# Values estimated by a neural network for known or invented materials (not first-principles results)

Q: What does ML-r2SCAN shifted to the HSE06 gap give for K2HgC2O6 (C2/m, No. 12)?
A: The birefringence Δn at 589 nm is 0.34.

Q: What does ML-DFT (r2SCAN) give for PtZnAl (P4/nmm)?
A: The Im ε_inter at ħω = 0.5 eV is 49.

Q: What does ML-DFT (r2SCAN) give for Cu4MnSi2Se7 (C2)?
A: The zero-point energy is 32.2 meV per atom.

Q: What does ML-DFT (r2SCAN) give for La10Mg2Ga6Ag (P4/mmm)?
A: The binding energy per atom relative to free atoms (SOC included) is 3.71 eV per atom.

Task: estimate the ML-DFT (r2SCAN) result for TiNbP3Se12 (Pbcn, No. 60).
Answer: characteristic Debye temperature Θ 174 K

Task: estimate the ML-r2SCAN+U shifted to the HSE06 gap result for ThNpTlW2S8O2 (P-1).
Answer: threshold energy for direct absorption of 10 per micrometer 2.52 eV

Task: estimate the ML-DFT (r2SCAN) result for Pd4Cu2GeSb (R-3m, No. 166).
Answer: small-sphere absorption in water over the 400–700 nm range 24.6 μm²/μm³

Q: What does ML-DFT (r2SCAN) give for Au3Pt7Ni14Ti7Mg (Cmmm, No. 65)?
A: The imaginary part of the dielectric constant at a wavelength of 633 nm is 38.7.

Task: estimate the ML-DFT (r2SCAN) result for MoFeO3 (Pbcm, No. 57) (T/K = 300).
Answer: constant-volume volumetric heat capacity ρc_v 2.85 MJ/(m³ K)

Task: estimate the ML-DFT (r2SCAN) result for GaIn9Ca2 (P4/mmm, No. 123).
Answer: elastic constant C11 55 GPa

Q: What does ML-DFT (r2SCAN) give for Ni3Fe2Ca3 (P4_1, No. 76)?
A: The absorptive part ε2 of the interband dielectric function averaged from 800 to 2500 nm is 35.5.

Task: estimate the ML-DFT (r2SCAN) result for Pd9MgSb2 (R3m, No. 160).
Answer: product of resistivity and electron mean free path along the least favourable axis 35.0 ×10⁻¹⁶ Ω m²